Crystal, Space group, Functional, Estimated bandgap [eV]
cubic CrCu10La4Sn, "F-43m, #216", ML-r2SCAN meta-GGA, 0.0
YHf44B90, Cmmm, ML-r2SCAN meta-GGA, 0.0
trigonal barium magnesium tungstate (Ba2MgWO6), "P3221, #154", ML-r2SCAN meta-GGA, 3.5
tetragonal GeInRuZn, "P4/mmm, #123", ML-DFT (PBEsol), 0.0
KPdPt2Te6, P-4m2, ML-r2SCAN meta-GGA, 0.0
tetragonal Bi24Ni6Pt2Se19Si3, "P-4, #81", ML-r2SCAN+rVV10, 0.0
hexagonal P3S3Si3TeW2, "P-6, #174", ML-r2SCAN+rVV10, 0.9
orthorhombic Al11LaPd, "Pmma, #51", ML-r2SCAN meta-GGA, 0.0